Machine-learning estimates, not calculations

Calculations on tetragonal TaO₂(110) grown on rhombohedral TlErS₂(0001) with estimated r2SCAN+rVV10 (remark: this method failed a lab check: work of separation) yield a work of separation (WoS) of 0.53 J m-2.
Calculations on perovskite NdRhO₃(001) grown on trigonal La₂O₂S(011̄1) with estimated r2SCAN+rVV10 yield a work of separation (WoS) of 1.32 J m-2.
With estimated r2SCAN+rVV10, we obtain for cubic ZrMo₂(100) grown on pyrite-type PdAs₂(100) a work of separation (WoS) of 3.75 J m-2.
Calculations on P63/mmc Mg(10-10) on P-421c Pd4S(001) with estimated r2SCAN+rVV10 yield a work of separation (WoS) of 3.59 J m-2.